Properties predicted by machine learning for real and hypothetical materials (not calculations)

We ran ML-DFT-r2SCAN on ZrTi3SiSnSe4 (P2/m) and found that its plasma energy in r2SCAN is 2.74 eV.
We ran ML-DFT-r2SCAN on tetragonal SmCoGa5 (#82) and found that its plasma frequency is 3.66 eV.
We ran ML-DFT-r2SCAN on tetragonal La2LiPt3Ga4 (#115) and found that its plasma frequency is 4.25 eV.
When BaCuO2 (P63/mmc) is calculated with ML-DFT-r2SCAN, the plasma frequency is 1.73 eV.
We ran ML-DFT-r2SCAN on orthorhombic BaSrMn3Al4Pd (#65) and found that its plasma frequency is 2.38 eV.
We ran ML-DFT-r2SCAN on rhombohedral NaLa5Th2Ge4B2 (#160) and found that its plasma frequency is 1.51 eV.
When tetragonal Rh2In3Te (#115) is calculated with ML-r2SCAN, from the Fermi surface, the mean plasma frequency is 4.47 eV.
When orthorhombic CaCuAl3 (#44) is calculated with ML-r2SCAN, from the Fermi surface, the mean plasma frequency is 5.28 eV.
When tetragonal Ta5SeS (#107) is calculated with ML-DFT-r2SCAN, the plasma frequency is 3.75 eV.
We ran ML-DFT-r2SCAN on monoclinic Hf2Ga24Ag6MoIr4 (#6) and found that its plasma frequency is 2.90 eV.
When Pd2Cu6As (C2/m) is calculated with ML-DFT-r2SCAN, the plasma frequency is 5.10 eV.
We ran ML-DFT-r2SCAN on orthorhombic Ag9Ge2As (#51) and found that its plasma frequency is 4.84 eV.
We ran ML-DFT-r2SCAN on tetragonal YPdPtGa2 (#129) and found that its plasma frequency is 4.73 eV.
When orthorhombic Mg18Al2Zn18In (#65) is calculated with ML-DFT-r2SCAN, the plasma frequency is 6.27 eV.
When AlIr5 (C2/m) is calculated with ML-DFT-r2SCAN, the plasma frequency is 4.72 eV.
When Ga3SiGe8Au32 (P-6) is calculated with ML-DFT-r2SCAN, the plasma frequency is 3.90 eV.